Surrogate-model predictions

compound; space group; case; method; migration barrier [eV]
SiC; F-43m; Co migration by the interstitial mechanism, 3C, charge 0; ML-predicted r²SCAN; 1.85
cubic InP; F-43m, No. 216; diffusion of interstitial germanium, zinc-blende, neutral; estimated HSE06; 0.86